Machine-learning estimates, not calculations

When an interstitial vanadium atom neighboring an interstitial Li atom in 2H-tungsten diselenide is calculated with ML-HSE06 (remark: shallow levels aren't counted), the transition level ε(3+/2+) measured from the VBM is 0.46 eV.
We ran estimated HSE06 on the H_i-La_Sn associate in rutile tin dioxide and found that its binding energy (neutral pair from neutral constituents, energy cost of separating the pair) is 2.91 eV.
We ran ML-predicted HSE06 on Lu on Hf's site next to interstitial O in monoclinic HfO2 (space group P21/c) (remark: shallow levels aren't counted) and found that its transition level ε(0/-) measured from the VBM is 1.22 eV.
When an interstitial vanadium atom neighboring an interstitial Fe atom in diamond cubic silicon (space group Fd-3m) is calculated with surrogate HSE06 (remark: shallow levels aren't counted), the transition level ε(+/0) measured from the VBM is 0.89 eV.
When diffusion of interstitial Mo in β-gallium oxide (q=+1) is calculated with ML-HSE06, the migration barrier is 0.77 eV.
We ran ML-estimated r²SCAN on diffusion of interstitial Ta in wurtzite gallium nitride (q=+5) and found that its migration barrier is 1.83 eV.
When the Ta_Mo-Nb_Mo associate in 2H-molybdenum disulfide is calculated with ML-estimated HSE06 (remark: shallow levels aren't counted), the transition level ε(-/2-) measured from the VBM is 0.36 eV.
When the Na_i-O_Ge associate in diamond-cubic germanium is calculated with ML-predicted HSE06, the binding energy ((O_Ge-Na_i)′ formed from O_Ge′′ + Na_i^{•}, energy cost of separating the pair) is 1.3 eV.
We ran ML-HSE06 on diffusion of interstitial Cu in α-quartz silica (q=0) and found that its migration barrier is 0.12 eV.
We ran surrogate HSE06 on C on Si's site next to interstitial Cl in 3C-SiC (space group F-43m) and found that its binding energy ((C_Si-Cl_i)^{×} formed from C_Si^{×} + Cl_i^{•} + e⁻, energy cost of separating the pair) is 1.67 eV.
We ran ML-HSE06 on diffusion of O-site F via O vacancies in wurtzite beryllium oxide (q=+3) and found that its migration barrier is 1.87 eV.
When the Mn_i-H_i associate in monoclinic ordered Hf0.5Zr0.5O2 (space group Pc) (ordered alloy structure) is calculated with estimated HSE06, the binding energy ((H_i-Mn_i)^{••••} formed from H_i^{•} + Mn_i^{•••}, energy cost of separating the pair) is -0.23 eV.
We ran surrogate HSE06 on the Na_Ge-Br_O associate in hexagonal germanium dioxide (remark: shallow levels aren't counted) and found that its transition level ε(2+/+) measured from the VBM is 0.74 eV.
We ran surrogate HSE06 on the Sn_Al-Na_Al associate in corundum (alumina) and found that its binding energy ((Na_Al-Sn_Al)^{••} formed from Na_Al^{•} + Sn_Al^{•}, energy cost of separating the pair) is 0.06 eV.
We ran ML-estimated HSE06 on diffusion of interstitial Mn in zinc-blende indium phosphide (q=+3) and found that its migration barrier is 1.21 eV.
When the V_Ga-Nb_Ga associate in monoclinic IGZO (space group P2/m) (ordered alloy structure) is calculated with ML-predicted HSE06 (remark: shallow levels aren't counted), the transition level ε(2+/0) measured down from the CBM is 2.05 eV.